{"formula": "YNi4Zn", "sg": "F-43m", "xc": "ML-r2SCAN", "remark": "probably metallic, and in good metals electrons carry most of the heat", "κL,min [W m⁻¹ K⁻¹]": 1.08}
{"formula": "V2CrYO6", "sg": "R3, No. 146", "xc": "ML-HSE06", "maximum local moment m_max [μB]": 2.41}
{"formula": "GaRb3Se3", "sg": "C2/m, No. 12", "xc": "ML-r²SCAN+rVV10 shifted to the HSE06 gap", "zero-frequency electronic refractive index": 1.99}
{"formula": "InNiLa4", "sg": "P4/mmm, No. 123", "xc": "ML-r2SCAN", "B [GPa]": 37}
{"formula": "Ga2PdLaGe", "sg": "Imm2, No. 44", "xc": "ML-r2SCAN", "real relative permittivity (n² − k²) at 633 nm": -0.1}
{"formula": "CrGaIn2S6", "sg": "C2/c, No. 15", "xc": "ML-r2SCAN", "spacing of the two lowest conduction bands in the spin channel of the CBM [eV]": 0.03}
{"formula": "Bi2Sr5P", "sg": "C2/c, No. 15", "xc": "ML-r²SCAN+rVV10", "Debye-averaged speed of sound [km s⁻¹]": 2.16}
{"formula": "Si16H11BrI2O2", "sg": "P-1, No. 2", "xc": "ML-r²SCAN+rVV10 shifted to the HSE06 gap", "estimated energy difference ΔE (absorption onset minus band gap) [eV]": 0.136}